{"compound": "amorphous Hf0.63Y0.19La0.18O1.232N0.389", "method": "ML-r²SCAN+rVV10", "remark": "a learned potential made the glass", "formation energy [eV/atom]": -3.25}
{"compound": "KB4CN3", "space_group": "P63/mmc", "system": "(0001) surface", "method": "ML-r²SCAN", "ionization energy [eV]": 1.21}
{"compound": "ZnSnS2", "space_group": "R3m", "system": "temperature: 300", "method": "ML-r²SCAN+rVV10", "mean lattice thermal conductivity with one isotope of each element at 300 K by the Boltzmann equation in r2SCAN [W/(m K)]": 3.09}
{"compound": "AgInTeS", "space_group": "I212121", "method": "ML-r²SCAN+rVV10", "electron effective mass [electron masses]": 0.105}